# Properties predicted by machine learning for real and hypothetical materials

We ran ML-r2SCAN on a-Sc-Si-O-N (cation ratio Sc:Si = 53:47, N/(N+O) = 0.1) (remark: a learned potential made the glass) and found that its formation energy is -3.10 eV atom⁻¹.